According to ML-r²SCAN, CrPt on amorphous Al2O3 (remark: a learned potential made the glass) has an ideal work of separation with unrelaxed surfaces of 1.95 J m⁻².
According to ML-r²SCAN+rVV10, InMn2AgTe4 [I-42m] has an effective mass of a hole (m*h) of 1.05 m0.
According to ML-r²SCAN, a film of Ga3La on ZrO2 (remark: a learned potential made the glass) has an ideal work of separation with unrelaxed surfaces of 2.04 J m⁻².
According to an ML model of a dielectric-dependent hybrid with spin–orbit coupling, the interface of Ba0.5Ca0.5HfO3 with LaScO3, coherently strained to (001)-oriented BaZr0.75Ti0.25O3 (remark: this method failed a lab check) has a ΔEv (first layer relative to the second layer) of -0.51 eV.
At the ML-r²SCAN level, the interchange of one Pt atom and one Al atom in AlPtBa [R-3m] (charge: 0) shows an E_f (close antisite pair) of 2.10 eV.
At the ML-HSE06 level, Mg4In2Ni3Sb3O21 [P-1] shows a clamped-ion dielectric permittivity ε(∞) of 4.99.
At the ML-r²SCAN level, α-bismuth pyrostannate [Cc] shows a static εr of 43.0.
According to ML-r²SCAN, Re/InGaAs2 (001) has an interfacial energy σ of 1.45 J m⁻².
According to ML-r²SCAN+rVV10, amorphous C50B18N17H15 at 2.246 g/cm³ (remark: a learned potential made the glass) has a formation energy per atom (E_form) of -0.03 eV/atom.
At the ML-r²SCAN level, a-Ga2O3–ZnO (55 mol% Ga2O3, 45 mol% ZnO) (remark: a learned potential made the glass) shows an ε(0) of 11.6.
According to ML-r²SCAN, the InRbO2 (10-10) surface [P3121] (from the bulk band edges) has an ionization energy of 4.96 eV.
According to ML-r²SCAN, a-SiO2–Y2O3–Al2O3 (59.2 mol% SiO2, 21.8 mol% Y2O3, 19 mol% Al2O3) (remark: a learned potential made the glass) has a predicted band gap Eg including band-tail states of 4.60 eV.
According to ML-r²SCAN, the Li20V2Mn (110) surface [Fd-3m] has an E_vac − EF of 2.99 eV.
At the ML-r²SCAN level, the (110) surface of SnO2 (stannic oxide) [I4/m] shows an ionization energy of 7.76 eV.
According to ML-r²SCAN+rVV10, I-42d AgInSe2(110) on Pnma YScO3(100) (remark: this method failed a lab check) has a work of separation of 0.94 J m⁻².
At the ML-r²SCAN with HSE06 band edges level, VNi2Ga/6H-SiC (000-1) (remark: this method failed a lab check) shows a φBn of 1.06 eV.
At the ML-BEEF-vdW, on RPBE's structures level, the InSr (101) surface [I4/mmm] shows an E_ads(H) from BEEF-vdW of -0.31 eV.
At the ML-r²SCAN with HSE06's shift level, a-WO3–ZrO2 (92 mol% WO3, 8 mol% ZrO2) (remark: a learned potential made the glass; this method failed a lab check) shows a predicted Tauc-plot optical bandgap of 3.97 eV.
According to ML-r²SCAN+rVV10, bilayer iodine (group 64) (remark: this method failed a lab check) has a work of separation of 0.235 J m⁻².
According to ML-r²SCAN+rVV10, ScBiRb2Te4 [P2/m] has a formation energy per atom of -1.09 eV/atom.
At the ML-r²SCAN+rVV10 level, a Ni (111) contact to 1L-SnS shows a work of separation without relaxation of 1.68 J m⁻².
At the ML-r²SCAN level, Ag5Mn5Mg4Y6 [P3m1] shows a plasma frequency ωp of 2.00 eV.
According to ML-r²SCAN, HfRh on ZnSe(001) has an interfacial energy σ of 0.28 J m⁻².
At the ML-r²SCAN level, TiHf2N4 [C2/m] shows a bulk elastic modulus of 218 GPa.